# Properties predicted by machine learning for materials that may not exist (not calculations)

With ML-DFT (r2SCAN), we obtain for CaMgRe2 [P42/mnm] a spontaneous magnetization of 0.015 T.